Rough figures, taken from calculations and perturbed at random

Compound	Symmetry	System	Functional	Remark	Result
monoclinic HfO2	-	N_O-Nb_Hf pair	approximate HSE06	the host may rearrange around N_O–Nb_Hf(+4); the host may rearrange around N_O(+3)	binding energy for N_O(+3) + Nb_Hf(+1) → N_O–Nb_Hf(+4) -0.27 eV
wurtzite GaN	-	vacancy on the Ga site beside an Al atom occupying a Ga site	approximate HSE06	-	complex binding energy, Al_Ga(0) + v_Ga(+1) → Al_Ga–v_Ga(+1) -0.18 eV
diamond cubic Si	-	Al substituting for Si immediately neighbouring the N_Si substitutional defect	approximate HSE06	-	fixed-charge binding energy (q = 0) 1.95 eV
β-Ga2O3	-	one C atom in place of a host O atom with the C-on-O substitution as its nearest neighbour	approximate HSE06	the host may rearrange around C_O(+2)	fixed-charge binding energy (q = +2) 3.64 eV
4H-SiC	P63mc	P replacing a C atom next to Ti substituting for Si	approximate HSE06	-	binding energy at E_F = the conduction band's bottom 0.62 eV
Hf0.5Zr0.5O2 in hafnia's polar orthorhombic form, with Hf and Zr in alternate (001) planes	-	F_O-H_i complex	approximate HSE06	-	neutral complex dissociation energy 3.08 eV
monoclinic ZrO2	-	substitutional Sr on the Zr site adjacent to substitutional C on the O site	approximate HSE06	-	binding energy of the complex formed via C_O(+2) + Sr_Zr(-2) → C_O–Sr_Zr(0) 1.32 eV
wurtzite AlN	P63mc	Ge_Al-Zr_Al pair	approximate HSE06	-	binding energy, neutral complex from neutral partners 1.68 eV
cubic BN	-	nearest-neighbour pair of the Be_B substitutional defect and a single B vacancy	approximate HSE06	Be_B–v_B(-4) may not be converged; Be_B–v_B can rearrange into a lower defect; v_B(-3) may not be converged	complex binding energy, Be_B(-1) + v_B(-3) → Be_B–v_B(-4) -2.3 eV
theta-Al2O3	-	single O vacancy with substitutional F on the O site as its nearest neighbour	approximate HSE06	-	binding energy (positive if they attract) (F_O(-1) + v_O(0) → F_O–v_O(-1)) 0.19 eV
α-quartz SiO2	-	B on Si's site next to C on Si's site	approximate HSE06	-	complex binding energy, B_Si(-1) + C_Si(0) → B_Si–C_Si(-1) 0.14 eV